Estimated by a model fitted to DFT

Compound & Functional & Remark & Interfacial work of separation [J m-2] \\
\hline
Pnma Co2Si(100) on R-3m RbLuO2(10-14) & ML-estimated r2SCAN+rVV10 & this method failed a lab check: work of separation & 1.7 \\
cubic YZn(110) covered by tetragonal TaO$_{2}$(101) & ML-estimated r2SCAN+rVV10 & - & 2.1 \\
hexagonal Ru(0001) covered by monoclinic MoTe$_{2}$(001) & ML-estimated r2SCAN+rVV10 & - & 1.8 \\
cubic KMgH$_{3}$(110) covered by tetragonal CdSnP$_{2}$(110) & ML-estimated r2SCAN+rVV10 & - & 1 \\
P63/mmc Sr(10-11) on R-3m RbHoO2(10-14) & ML-estimated r2SCAN+rVV10 & this method failed a lab check: work of separation & 0.8 \\
tetragonal Ba$_{4}$As$_{2}$O(001) covered by tetragonal Sn(101) & ML-estimated r2SCAN+rVV10 & this method failed a lab check: work of separation & 1 \\
orthorhombic LaLuO$_{3}$(100) covered by rhombohedral BaNiF$_{6}$(11$\bar{2}$0) & ML-estimated r2SCAN+rVV10 & - & 1.2 \\
P63/mmc MoSe2(0001) on P4/nmm BiOCl(001) & ML-estimated r2SCAN+rVV10 & - & 0.3 \\
tetragonal Tb$_{2}$O$_{2}$Te(103) covered by cubic TiIr$_{3}$(110) & ML-estimated r2SCAN+rVV10 & this method failed a lab check: work of separation & 2.2 \\
TiO$_{2}$(100) [P4$_{2}$/mnm] covered by tetragonal WSi$_{2}$(001) & ML-estimated r2SCAN+rVV10 & this method failed a lab check: work of separation & 1.7 \\
cubic ZrRh$_{3}$(111) covered by hexagonal ZrB$_{2}$(0001) & ML-estimated r2SCAN+rVV10 & - & 5.6 \\
tetragonal LiOH(001) covered by cubic Mo(100) & ML-estimated r2SCAN+rVV10 & this method failed a lab check: work of separation & 1 \\
cubic ZrIr$_{3}$(111) covered by tetragonal TiSb$_{2}$(112) & ML-estimated r2SCAN+rVV10 & - & 3.4 \\
rhombohedral GeTe(11$\bar{2}$0) covered by cubic Bi$_{2}$Sn$_{2}$O$_{7}$(110) & ML-estimated r2SCAN+rVV10 & - & 0.5 \\
orthorhombic Nb$_{2}$C(201) covered by cubic DyH$_{2}$(111) & ML-estimated r2SCAN+rVV10 & - & 2.5 \\
hexagonal ZrNi$_{3}$(10$\bar{1}$0) covered by orthorhombic Ga(100) & ML-estimated r2SCAN+rVV10 & - & 3.1 \\
F-43m GaAs(110) on P-3m1 CaI2(0001) & ML-estimated r2SCAN+rVV10 & - & 0.2 \\
cubic YZn(100) covered by cubic Ti$_{3}$AlC(110) & ML-estimated r2SCAN+rVV10 & - & 3.4 \\
tetragonal NbTe$_{4}$(100) covered by cubic YZn(110) & ML-estimated r2SCAN+rVV10 & - & 1.8 \\
orthorhombic Ni$_{2}$Ge(100) covered by cubic Pd(100) & ML-estimated r2SCAN+rVV10 & - & 3.4 \\
hexagonal K$_{3}$Sb(0001) covered by orthorhombic SrCO$_{3}$(001) & ML-estimated r2SCAN+rVV10 & - & 0.7 \\
cubic GaN(110) covered by cubic TiRu(111) & ML-estimated r2SCAN+rVV10 & this method failed a lab check: work of separation & 3 \\
tetragonal AgAlTe$_{2}$(110) covered by cubic VH$_{2}$(111) & ML-estimated r2SCAN+rVV10 & this method failed a lab check: work of separation & 0.5 \\
cubic PbSe(111) covered by trigonal Sb$_{2}$Te(0001) & ML-estimated r2SCAN+rVV10 & this method failed a lab check: work of separation & 0.4 \\